ML-r²SCAN predicts that the bismuth beryllium fluoride BiBeF5 (Immm, no. 71) has a m_h of 1.30 m0.